Surrogate-model predictions

ML-r²SCAN run on cuprite Cu2O (Pn-3m, no. 224), Co(i) diffusion, 2+ charge state finished: migration barrier = 0.57 eV
ML-r²SCAN run on Si, Sb(i) diffusion, neutral charge state finished: migration barrier = 0.81 eV